Machine-learning estimates for real and hypothetical materials (not first-principles results):

[ML-r²SCAN] BaSnB3As4P (P-1, No. 2): hole eff. mass = 0.41 m_0
[ML-r²SCAN] LaNiClO6 (Pna21): hole eff. mass = 9.1 m_0
[ML-r²SCAN] CsH2PO3Se (Cm, No. 8): hole eff. mass = 5.6 m_0
[ML-r²SCAN] LaAg2BiO2S2 (P4mm, No. 99): hole eff. mass = 1.25 m_0
[ML-r2SCAN+rVV10] SrAl(NO)(CN)5·4H2O (P-1, No. 2): hole eff. mass = 13.6 m_0
[ML-r²SCAN] K3Ce2NpN6 (C2/m, No. 12): hole eff. mass = 1.98 m_0
[ML-HSE06 with spin-orbit coupling where it matters, averaged at 300 K, over all directions] Hg2ZnSe3 (Cc, No. 9), carriers: holes: average hole effective mass (HSE06) = 0.60 m_0
[ML-r2SCAN+rVV10] K3IrS3 (P213): hole eff. mass = 10.6 m_0
[ML-r²SCAN] CuScMo2O8 (P-1, No. 2): hole eff. mass = 4.4 m_0
[ML-r²SCAN] Cs3SrCa2F9 (P-3m1): hole eff. mass = 9.4 m_0
[ML-r2SCAN, averaged at 300 K, over all directions] Sn2Ge2TeS3 (Pm, No. 6): average hole effective mass = 0.311 m_0
[ML-r²SCAN] MgGa3GeP5 (I-42d, No. 122): hole eff. mass = 0.51 m_0
[ML-r²SCAN] InAsS3 (Cmc21, No. 36): hole eff. mass = 0.81 m_0
[ML-r2SCAN+U] Ba6Mo3O14 (P3, No. 143): hole eff. mass = 18.2 m_0
[ML-r²SCAN] Zn3P2S4O4 (R-3m, No. 166): hole eff. mass = 1.43 m_0
[ML-r2SCAN+rVV10] BaLaAgTeS2 (Cmcm, No. 63): hole eff. mass = 0.74 m_0
[ML-r2SCAN+rVV10] K2TiI6 (Fm-3m, No. 225): hole eff. mass = 0.85 m_0
[ML-r²SCAN] Cs2CdP2O7 (P-1, No. 2): hole eff. mass = 9.6 m_0
[ML-HSE06 with spin-orbit coupling where it matters, averaged at 300 K, over all directions] LiBeGaS3 (Cm, No. 8): average hole effective mass (HSE06) = 0.86 m_0
[ML-HSE] Si6O10N10F2 (P21/c, No. 14): hole eff. mass = 8.2 m_0
[ML-r²SCAN] YAlS3 (Pnma, No. 62): hole eff. mass = 0.93 m_0
[ML-r²SCAN] Ba7SrCd16S3O21 (P1, No. 1): hole eff. mass = 2.85 m_0
[ML-r2SCAN+rVV10] Ca4P2Se (Fd-3m, No. 227): hole eff. mass = 3.6 m_0
[ML-r2SCAN+rVV10] Y2Ag2Se3S (Cm, No. 8): hole eff. mass = 0.55 m_0
[ML-r2SCAN+rVV10] HgCd4ZnTe2Se4 (Pm): hole eff. mass = 0.57 m_0
[ML-r2SCAN+U] Cs2PuO2Cl4 (C2/m): hole eff. mass = 6.0 m_0
[ML-r2SCAN+rVV10] CsSi3Ge3Cl13 (P-1, No. 2): hole eff. mass = 3.6 m_0
[ML-r2SCAN+rVV10] TaOIHCl (C2, No. 5): hole eff. mass = 1.34 m_0
[ML-r2SCAN+rVV10] NaBiS2 (Cmme, No. 67): hole eff. mass = 0.44 m_0
[ML-r2SCAN+U] LiRuF4 (P21/c): hole eff. mass = 12.5 m_0
[ML-r2SCAN+rVV10] FrCuSb2S4 (C2/c, No. 15): hole eff. mass = 2.69 m_0
[ML-r²SCAN] AlTi4Se4S4 (F-43m): hole eff. mass = 4.9 m_0